Learned estimates of DFT results for possibly hypothetical materials (not simulated directly).

ML-RPBE run on Nb2ZnCo15Ni12 (Immm), (112) surface finished: adsorption energy of OH by RPBE = -0.82 eV
ML-RPBE run on Mn2Fe7Ge3 (P-1), (010) surface finished: adsorption energy of NH2 by RPBE = -0.32 eV
an ML model of the study of adsorption in HSE06 (starting from r2SCAN's structures) run on GdMnI3 (R-3c), (11-20) surface finished: adsorption energy of O by HSE06 = -0.38 eV
an ML model of the study of adsorption in HSE06+D4 (starting from r2SCAN's structures) run on Hf5LaBa6 (C2/m), (001) surface finished: adsorption energy of H by HSE06+D4 = -0.79 eV
ML-RPBE run on LaRhZn3 (Cmcm), (110) surface finished: adsorption energy of OH by RPBE = -1.01 eV
ML-RPBE run on Ac3Zn12Ga4Co9Pt28 (Immm), (011) surface finished: adsorption energy of CH3 by RPBE = 0.62 eV
an ML model of the study of adsorption in HSE06 (starting from r2SCAN's structures) run on AlHfCN (P3m1), (11-20) surface finished: adsorption energy of H by HSE06 = -0.93 eV
an ML model of the study of adsorption in HSE06 (starting from r2SCAN+rVV10's structures) run on ScPd6Ge (Amm2), (011) surface finished: adsorption energy of CO by HSE06 = -1.61 eV
ML-RPBE run on Cd3(BS3)2 (Pnnm), (101) surface finished: adsorption energy of H by RPBE = 1.07 eV
an ML model of the study of adsorption in HSE06 (starting from r2SCAN+rVV10's structures) run on TiGe8Si3Se24 (P1), (100) surface finished: adsorption energy of CO by HSE06 = -0.32 eV
ML-RPBE run on Al3HfN4 (Pm-3m), (211) surface finished: adsorption energy of H by RPBE = -0.65 eV
ML-RPBE run on ZrNi4Zn (F-43m), (100) surface finished: adsorption energy of OH by RPBE = -1.03 eV
ML-RPBE run on Cu4Sc5Zr10N20 (C2/m), (001) surface finished: adsorption energy of H by RPBE = -0.78 eV
ML-RPBE run on TbNi2P2 (I4/mmm), (101) surface finished: adsorption energy of H by RPBE = -0.17 eV
an ML model of the study of adsorption in HSE06+D4 (starting from r2SCAN's structures) run on Co2PtIn5 (Pnnm), (111) surface finished: adsorption energy of S by HSE06+D4 = -1.47 eV
ML-RPBE run on Ni2GeSi (I4/mcm), (101) surface finished: adsorption energy of Cl by RPBE = -0.72 eV
ML-DFT-r2SCAN run on LaPdP (P6_3/mmc), (11-20) surface finished: adsorption energy of OH by r2SCAN = -1.90 eV
ML-RPBE run on Hf3V24ZnHgPb3 (Pmma), (010) surface finished: adsorption energy of H by RPBE = -0.66 eV
ML-RPBE run on Y2Ga2Si2As (R-3m), (01-15) surface finished: adsorption energy of H by RPBE = -0.16 eV
ML-RPBE run on AgCu47Ge6 (P1), (001) surface finished: adsorption energy of H by RPBE = 0.28 eV
an ML model of the study of adsorption in HSE06+D4 (starting from r2SCAN's structures) run on CdSi20As2 (P-3m1), (11-20) surface finished: adsorption energy of O by HSE06+D4 = -1.46 eV
ML-RPBE run on Ta2Co3Zn (P6_3/mmc), (11-22) surface finished: adsorption energy of OH by RPBE = -1.32 eV
ML-RPBE run on GdPt2Cd (Pmma), (001) surface finished: adsorption energy of H by RPBE = -0.12 eV
an ML model of the study of adsorption in HSE06+D4 (starting from r2SCAN's structures) run on Y5Mn2Te2 (Cmcm), (130) surface finished: adsorption energy of H by HSE06+D4 = -1.14 eV
ML-RPBE run on HfPd9Ag2 (P4/mmm), (104) surface finished: adsorption energy of H by RPBE = -0.47 eV
an ML model of the study of adsorption in HSE06+D4 (starting from r2SCAN's structures) run on MnPt3Ge (P-1), (010) surface finished: adsorption energy of CO by HSE06+D4 = -1.60 eV
ML-RPBE run on Zr15Tl9Ni46 (C222_1), (011) surface finished: adsorption energy of C by RPBE = 1.94 eV
ML-RPBE run on TiMnPd14 (P4/mmm), (001) surface finished: adsorption energy of H by RPBE = -0.33 eV
an ML model of the study of adsorption in HSE06+D4 (starting from r2SCAN's structures) run on Li3LaI6 (C2), (30-1) surface finished: adsorption energy of H by HSE06+D4 = 1.27 eV
an ML model of the study of adsorption in HSE06 (starting from r2SCAN's structures) run on Ni6CoSn (Pm-3), (100) surface finished: adsorption energy of CO by HSE06 = -1.96 eV
ML-DFT-r2SCAN run on Fe5Ir4 (I4/mmm), (301) surface finished: adsorption energy of N by r2SCAN = -0.80 eV
ML-RPBE run on HfTi4Se10 (C2/m), (310) surface finished: adsorption energy of O by RPBE = 0.69 eV